Compound & Space group & System & Functional & Remark & Result \\
\hline
SrCa2Sb2 & P-3m1 & interstitial Sb, in the growth that favours it most & ML-r²SCAN with HSE06 band edges & further charges may be stable & formation energy ΔE$_f$ with the Fermi level at the center of the bandgap 2.3 eV \\
CdSbO$_2$Cl & Pnma & missing Cl atom, optimal growth conditions for forming the defect & ML-r²SCAN with HSE06 band edges & further charges may be stable & formation energy ΔE$_f$ with the Fermi level at the center of the bandgap 0.4 eV \\
CaLa2Se4 & Fd-3m & Ca vacancy, in the growth that favours it most & ML-r²SCAN with HSE06 band edges & further charges may be stable & formation energy ΔE$_f$ with the Fermi level at the center of the bandgap 1.7 eV \\
Hf3GeO8 & I-42m & interstitial Hf, in the growth that favours it most & ML-r²SCAN with HSE06 band edges & further charges may be stable & formation energy ΔE$_f$ with the Fermi level at the center of the bandgap 5.8 eV \\
CdCu$_2$GeSe$_2$S$_2$ & C2 & Li incorporated on the Cd sublattice, optimal growth conditions for forming the defect & ML-r²SCAN with HSE06 band edges & further charges may be stable & formation energy ΔE$_f$ with the Fermi level at the center of the bandgap 0.2 eV \\
ZrSi2O6 & C2/c & interstitial Co & an ML model of the study of a defect (r²SCAN, against HSE06's band edges) & further charges may be stable & mid-gap defect formation energy in the most favourable chemical-potential limit 1.6 eV \\
Zn$_4$BaSe$_5$ & I$\bar{4}$m2 & Ba-on-Zn antisite defect, optimal growth conditions for forming the defect & ML-r²SCAN with HSE06 band edges & further charges may be stable & formation energy ΔE$_f$ with the Fermi level at the center of the bandgap 1.9 eV \\
MoNdO$_4$Br & P$\bar{1}$ & Mg incorporated on the Nd sublattice, optimal growth conditions for forming the defect & ML-r²SCAN with HSE06 band edges & further charges may be stable & formation energy ΔE$_f$ with the Fermi level at the center of the bandgap 1.9 eV \\
YIn$_3$P$_4$ & I$\bar{4}$2m & interstitial H atom & an ML model of the study of a defect (r²SCAN, against HSE06's band edges) & further charges may be stable & mid-gap defect formation energy in the most favourable chemical-potential limit 1.2 eV \\
ScSeO$_4$H & P$\bar{1}$ & F incorporated on the O sublattice, optimal growth conditions for forming the defect & ML-r²SCAN with HSE06 band edges & further charges may be stable & formation energy ΔE$_f$ with the Fermi level at the center of the bandgap 1.4 eV \\
CuYO$_2$ & P6$_3$/mmc & interstitial F atom, optimal growth conditions for forming the defect & ML-r²SCAN with HSE06 band edges & further charges may be stable & formation energy ΔE$_f$ with the Fermi level at the center of the bandgap 0.5 eV \\
Cu$_2$AgSbS$_4$ & I$\bar{4}$2m & N incorporated on the S sublattice, optimal growth conditions for forming the defect & ML-r²SCAN with HSE06 band edges & further charges may be stable & formation energy ΔE$_f$ with the Fermi level at the center of the bandgap 3.4 eV \\